monoclinic BiCoTi₇Li₁₄O₂₅ (P2/m, No. 10)
functional: ML-HSEsol
estimated band gap: 3.13 eV

monoclinic ThCu₂Na₂Se₄ (C2/m, No. 12)
functional: ML-HSE06
estimated band gap: 1.55 eV

orthorhombic ordered CdSe₀.₅S₀.₅ (Pmc2₁, No. 26)
functional: ML-DD-r²SCANH
estimated band gap: 2.17 eV

Ag5ScSe4 (C2/m)
functional: ML-HSE06
estimated band gap: 0.43 eV

triclinic TaTiCu₆Te₇I (P1̄, No. 2)
functional: ML-HSE06
estimated band gap: 1.35 eV

monoclinic Ga₇KSe₂₀ (Cm, No. 8)
functional: ML-G0W0 with spin-orbit coupling
estimated band gap: 2.14 eV

monoclinic SnZnAg₂F₈ (P2/m, No. 10)
functional: ML-HSE06
estimated band gap: 3.11 eV

orthorhombic Zn₂MgCl₆ (Pna2₁, No. 33)
functional: ML-HSE06
estimated band gap: 5.76 eV

triclinic GaInCdTe₃S (P1, No. 1)
functional: ML-HSE06
estimated band gap: 1.85 eV

Al2Mo4O9 (R-3m)
functional: ML-HSE06
estimated band gap: 2.69 eV

SrCuAg2Se3 (R3m)
functional: ML-HSE06
estimated band gap: 0.00 eV

monoclinic Nb₂SbSe₂ (P2₁/m, No. 11)
functional: ML-HSE06
estimated band gap: 0.00 eV

tetragonal BiAl₇La₂ (P4̄m2, No. 115)
functional: ML-HSE06
estimated band gap: 0.00 eV

monoclinic TlCsSe (P2₁/m, No. 11)
functional: ML-HSE06
estimated band gap: 2.04 eV

monoclinic ThSrK₂CsSeS₇ (P2₁, No. 4)
functional: ML-HSE06
estimated band gap: 2.35 eV

Sr2ZrIrO6 (Fm-3m)
functional: ML-HSE06
estimated band gap: 0.04 eV

orthorhombic Zn₂Ba₃O₅ (Pbcn, No. 60)
functional: ML-HSE06
estimated band gap: 3.76 eV

tetragonal SnIn₂CaP₄ (I4̄2m, No. 121)
functional: ML-HSE06
estimated band gap: 1.61 eV

cubic Mn₆Hf₂C (Fm3̄m, No. 225)
functional: ML-HSE06
estimated band gap: 0.00 eV

monoclinic NbSc₅Ge₆ (C2/m, No. 12)
functional: ML-HSE06
estimated band gap: 0.00 eV

triclinic Na₃Si₂C₁₄ (P1̄, No. 2)
functional: ML-HSE06
estimated band gap: 0.00 eV

K10Pa3Ta3Nb4O30 (P-1)
functional: ML-HSE06
estimated band gap: 4.18 eV

BaSr2TiO5 (Immm)
functional: ML-HSE06
estimated band gap: 4.04 eV

tetragonal SnSrK₂O₄ (I4̄, No. 82)
functional: ML-HSE06
estimated band gap: 4.07 eV